# Learned estimates of DFT results

ML-HSEsol run on Sr3CuGeSe7 (P6_3, no. 173) finished: ρ_calc = 5.09 g/cc